Estimated by a model fitted to DFT

With ML-predicted DFT-r2SCAN, we obtain for migration of the Se interstitial in wurtzite BeO (doubly positive) a migration barrier of 2.06 eV.